Compound, Space group, Theory, Interband ε2 (3 eV)
P3Ca, "Pm-3m, No. 221", ML-r2SCAN, 8
Ca2PdIn3, "P63/mmc, No. 194", ML-r2SCAN, 10
LaZr5Sc2B4Mo2, "I-42m, No. 121", ML-r2SCAN, 16
Y4In5Cu2, "P2/m, No. 10", ML-r2SCAN, 13
Cu3Sb2Mo6As2, "Pm, No. 6", ML-r2SCAN+rVV10, 21
LiIr7, "Fm-3m, No. 225", ML-r2SCAN, 14
La6HfMg14Al3Cu4, "R-3m, No. 166", ML-r2SCAN, 9
Sr3LaCu8, "R3m, No. 160", ML-r2SCAN, 9
La3NiCo, Pm-3m, ML-r2SCAN, 14
La3ErNi11As12, "Pbcm, No. 57", ML-r2SCAN, 11
Y2NiAlGe5, "Fm-3m, No. 225", ML-r2SCAN, 17
Y3NiIr2In3, "P-62m, No. 189", ML-r2SCAN, 14
Sn6PdGa2, P21/m, ML-r2SCAN, 13
Pt2IrSi, "F-43m, No. 216", ML-r2SCAN, 12
Sr2PdScSn2, "Pmc21, No. 26", ML-r2SCAN, 10
MgVRhPd, "F-43m, No. 216", ML-r2SCAN, 17